a-Mg₀.₇Be₀.₃O/GaP gate stack by ML-r²SCAN with hybrid band edges (remark: a learned potential made the glass; this method failed a lab check) → electron barrier 1.45 eV
Sc3Tl2B4 [P-3m1], (0001) surface by ML-r²SCAN → work function 4.37 eV
VGa₇ [Immm, no. 71] by ML-r²SCAN → shear modulus 39.8 GPa
NASICON-type NaHf₂(AsO₄)₃, C_As by ML-HSE06 (remark: further charges may be stable) → transition level above valence band (0/-1) 1.45 eV
ReRuGaAl2Si [C2] by ML-HSEsol → predicted band gap 0.95 eV
MgHgZnAs2 [P21/m] by ML-r²SCAN+rVV10 → mean lattice thermal conductivity with one isotope of each element at 300 K by the Boltzmann equation in r2SCAN 0.80 W/(m K)
Ga₀.₈₇₅In₀.₁₂₅As/In₀.₅Al₀.₅As₀.₆₂₅P₀.₃₇₅ interface, coherently strained to (001)-oriented GaAs by ML-HSE06 with spin–orbit coupling (remark: this method failed a lab check) → hole barrier from the first layer into the second 0.37 eV
amorphous Pb53Hf47 oxide by ML-r²SCAN+rVV10 (remark: a learned potential made the glass) → formation energy -2.61 eV/atom
amorphous La69Al21Si10 oxide by ML-r²SCAN (remark: a learned potential made the glass) → predicted gap with tail states 4.08 eV
amorphous Si63Mg37 oxynitride with 19% N by ML-r²SCAN with HSE06's shift (remark: a learned potential made the glass; this method failed a lab check) → predicted Tauc gap 5.54 eV
Y₆AgSi₂S₁₄ [P1, no. 1] by ML-r²SCAN → hole mass 5.2 m_e
CsKAu2Se2 [Amm2], temperature: 300 by ML-r²SCAN → mean lattice thermal conductivity with one isotope of each element at 300 K by the Boltzmann equation in r2SCAN 0.49 W/(m K)
amorphous Si68B19Al13 oxynitride with 57% N by ML-r²SCAN with HSE06's shift (remark: a learned potential made the glass; this method failed a lab check) → predicted Tauc gap 4.97 eV
SmRh6Ge4 [P-6m2] by ML-r²SCAN → shear modulus 83 GPa
BaAgSeH [P4/nmm, no. 129], Ag/Ba site exchange, charge: 0 by ML-r²SCAN → energy to exchange two nearby atoms 3.33 eV
Mn₁₁V₁₁Cr₂Ge₄₈ [R3̄m, no. 166] by ML-PBEsol → bulk modulus 142 GPa